# Properties predicted by machine learning for materials that may not exist

compound & space group & theory & result \\
\hline
triclinic CrGeF$_6$ & P$\bar{1}$ & ML-r2SCAN+U and HSE06 & reflectance below the gap 0.0378 \\
cubic HfTaMo$_2$ & Fm$\bar{3}$m & ML-DFT (r2SCAN) & absorption of a small sphere in water (400 to 700 nm) 15.7 μm²/μm³ \\
trigonal trifluoramine (NF$_3$) & P$\bar{3}$ & ML-DFT (r2SCAN) & hole density of states mass 22.8 m_e \\
(0001)-oriented hexagonal Rb$_3$Nb$_2$Br$_9$ surface & P6$_3$/mmc & ML-r2SCAN+rVV10 & predicted gap at face 0.56 eV \\